These calculated values have been blurred a little, so none is exact

| crystal | symmetry | case | method | result |
|---|---|---|---|---|
| o-HfO2 | Pca21 | (Si_Hf–Ti_Hf) defect complex | approximate HSE06 | binding energy (positive if they attract) (Si_Hf(0) + Ti_Hf(-1) → Si_Hf–Ti_Hf(-1)) 0.26 eV |
| diamond cubic Si | Fd-3m | (Te_Si–Zn_Si) defect complex | approximate HSE06 | binding energy (positive if they attract) (between neutral defects) 2.72 eV |